These calculated values have been blurred a little, so none is exact.

The short answer is that the approximate r2SCAN+rVV10 W_sep for Fd-3m La2Sn2O7(100) grown on I4/mcm Ba3SiO5(001) is about 1.86 J/m².
Property: energy barrier for migration within the (0 0 1) plane; system: Fe_i migration in bulk 2H-WSe2 (No. 194, net charge 0, unpaired electrons: 2); approximate HSE06 value: 0.66 eV.
Using approximate r2SCAN, we find that the E_seg per defect for a Σ11(113) grain boundary in Co with P for its tight atom is about -0.31 eV.
This section concerns N_i migration in Al1 As1 (net charge 0, unpaired electrons: 1), whose migration barrier for 3D diffusion in approximate HSE06 is 2.1 eV.
Using approximate r2SCAN, we find that the migration barrier for 3D diffusion for B_i migration in 3C-SiC (No. 216, singly positive) (remark: The lowest form's or the saddle's largest moves, in the smaller cell and then in HSE06, add up to over 0.8 Å, so HSE06's value is less sure) is about 1.51 eV.
For the interfacial segregation energy (Ge bulk reference) of Cl in an interfacial interstitial site of the Ge-on-Si(110) heterostructure (at a coverage of 1.59 × 10¹⁴ atoms cm⁻²) (remark: another sort of site lies lower), approximate HSE06 yields about -0.02 eV.
Estimated migration barrier for 3D diffusion for K_i migration in zinc-blende BAs (No. 216, singly positive) (approximate r2SCAN): 1.5 eV.
Q: What is the approximate r2SCAN+rVV10 with HSE06 band edges E_v(bottom layer) - E_v(top layer) for the 2D heterostructure BN/ZrNBr (remark: this method failed a lab check: barrier for holes)? A: -0.45 eV.
Our approximate r2SCAN+rVV10 estimate of the W_sep for B-ended MgB2(0001) (aluminium diboride structure) covered by Ti(0001) (remark: this method failed its lab check) is about 8.2 J/m².
With exchange and correlation described by approximate r2SCAN, the energy barrier for migration within the (0 0 1) plane for Ru_i migration in tetragonal SnO (No. 129, singly positive, unpaired electrons: 1) (remark: The search reached its limit of time before it had tried every likely hop, so a lower path is likelier than usual) is 1.0 eV.
Based on approximate r2SCAN, the energy of the highest saddle point for an impurity jump for vacancy-mediated Ge diffusion on the Ti sublattice in anatase TiO2 (No. 141, net charge -4) (remark: The r2SCAN search in 96 sites also met a path whose top is at only about 2.0 eV) is estimated at 2.60 eV.
With the approximate r2SCAN functional, the monovacancy formation energy for vacancy-mediated Al diffusion on the Rh sublattice in Rh works out to 1.6 eV.
The approximate r2SCAN number for the upper limit of the migration energy within the (2 0 -1) plane of Be_i migration in β-Ga2O3 (No. 12, doubly positive) is 1.6 eV.
